According to ML-DFT (r2SCAN), tetragonal TiW₈ (space group I4/mmm, #139) has a plasma frequency of 5.85 eV.
At the ML-r2SCAN+rVV10 level, Co₅Si₆₉H₂₆ glass (at.%, density 2.000 g/cm³) (remark: a learned potential made the glass) shows a formation energy of 0.17 eV per atom.